Machine-learning estimates, not calculations

At the ML-estimated HSE06 level, one Sn atom in place of a host Hf atom and interstitial H on neighbouring sites in HfO2 (Pca21) (remark: shallow levels aren't counted) shows a transition level above valence band (-1/-3) of 4.73 eV.

According to ML-predicted HSE06, a Fe_C substitution next to interstitial nitrogen in 4H-SiC (remark: shallow levels aren't counted) has a transition level for 0/-1 relative to the VBM of 2.05 eV.